Approximate values from a learned model for possibly hypothetical materials (not first-principles results).

Formula, Space group, Case, Functional, Surface formation energy [J/m^2]
Ba3Ga3Pd(100) slab, "Pmm2, no. 25", -, ML-r2SCAN, 0.56
Bi2GaMg(100) slab, "I-42d, no. 122", -, ML-r2SCAN+rVV10, 0.46
HfIr2Ni(11-22) slab, "P63/mmc, no. 194", -, ML-r2SCAN, 2.53
AuC2Ge15Ti21(21-30) slab, "P63/mmc, no. 194", -, ML-LDA, 2.11
CuO24P6Sb3(0001) slab, "R3, no. 146", -, ML-r2SCAN+D4, 1.12
Fe2HfSiO4(AsO4)2, Imma, (112) surface, ML-r2SCAN, 0.90
Hf2N2Se(01-12) slab, "P-3m1, no. 164", -, ML-r2SCAN, 1.08
CInOs2Tm(112) slab, "Cmcm, no. 63", -, ML-r2SCAN, 1.50
Ni6PtSn(10-10) slab, "P-6m2, no. 187", -, ML-r2SCAN, 1.64
Cs2Y3Th3Si5Se7, P1, (1-20) surface, ML-PBEsol, 0.44
C5Hf4Zr(312) slab, "I4/m, no. 87", -, ML-r2SCAN+rVV10, 2.32
KCaCl3, Cmcm, (100) surface, ML-r2SCAN+rVV10, 0.38
YLiS2, I-4, (101) surface, ML-r2SCAN+rVV10, 0.73
Si2C2H3Cl5(001) slab, "P-1, no. 2", -, ML-r2SCAN+rVV10, 0.08
Hg12Mg(211) slab, "Im-3, no. 204", -, ML-PBEsol, 0.39
CaCr5Sn2(101) slab, "I4/mmm, no. 139", -, ML-r2SCAN, 1.05